All values below are estimates from a machine-learned model of what the named method would give, not calculations or measurements. Some random noise has been added.

With ML-estimated HSE06, the defect-pair binding energy for the first-neighbour pair formed by Mn on a host lattice site and a single Cr atom replacing Si in silicon (remark: all defects neutral) is 1.88 eV.
Note on the nearest-neighbour configuration of substitutional C on the Ge site and the Na_Ge substitutional defect in SiGe: binding energy (neutral pair relative to its separate neutral parts, positive if bound) with ML-estimated HSE06 is 0.51 eV.
In the case of a single H atom replacing Ge and one Pd atom in an interstitial position on neighbouring sites in SiGe (F-43m), the pair binding energy (neutral charge states, negative if unbound) from ML-estimated HSE06 is 2.8 eV.
Evaluating the incremental interstitial binding energy for the defect in Ge made by adding a single Zn interstitial to a cluster of four B substituted next to a vacancy (remark: all defects neutral) with ML-estimated HSE06 gives about 3.8 eV.
When the Be2As2V complex in silicon is treated with ML-estimated HSE06, the overall cluster binding energy (all species neutral, positive when more stable than the fully separated parts) is 6.6 eV.
The ML-estimated HSE06 interstitial-to-cluster binding energy for the complex formed when the Al interstitial joins a complex of one vacancy and four Al on adjoining lattice sites in silicon (remark: all defects neutral) is about 2.04 eV.
Checked the ML-estimated HSE06 trapping energy (energy released when the neutral cluster binds one more neutral interstitial) for a complex of one vacancy and four Zn on adjoining lattice sites in Si (Fd-3m) with the Zn_i defect attached and got 3.2 eV.
The predicted sequential binding energy (energy with which the preformed neutral cluster holds one further neutral interstitial) for one Hf atom in an interstitial position bound to the dopant-decorated vacancy In2V in germanium, using ML-estimated HSE06, is 1.99 eV.
Using ML-estimated HSE06, we find that the full dissociation energy (cost of separating the cluster into a vacancy and individual dopants, all neutral) for a vacancy whose nearest neighbours include one Sb and two As in silicon is 5.00 eV.
When Bi substituting for Ge paired with W occupying one Ge site at nearest-neighbour distance in Ge is treated with ML-estimated HSE06, the neutral-state binding energy is 1.1 eV.
Note that the ML-estimated HSE06 defect-defect binding energy for the In-on-Si substitution and interstitial Mn side by side in SiGe, ordered as zinc blende (the real alloy is random) (remark: all defects neutral) is about 1.4 eV.
In the case of substitutional Cl on the Ge site in the first coordination shell of Zr on the Ge sublattice in Ge (Fd-3m), the neutral-pair binding energy from ML-estimated HSE06 is 2.6 eV.
Property: binding energy (separated minus paired, all defects neutral); system: the first-neighbour pair formed by Al substituting for Ge and Br occupying one Si site in SiGe; ML-estimated HSE06 value: 2.32 eV.
With the ML-estimated HSE06 functional, the neutral binding energy (referenced to the two isolated neutral defects, positive if pairing is favoured) for SiGe (F-43m) containing a single C atom replacing Si and Zr at a site normally held by Ge as nearest neighbours works out to 1.56 eV.
In ML-estimated HSE06, the neutral-state binding energy associated with a pair of adjacent defects in Ge comprising B substituting for Ge and one Na atom in place of a host Ge atom is 1.03 eV.
Here the binding energy (neutral pair relative to its separate neutral parts, positive if bound) for N at an interstitial site next to interstitial Hf in silicon is given by ML-estimated HSE06 as 2.3 eV.
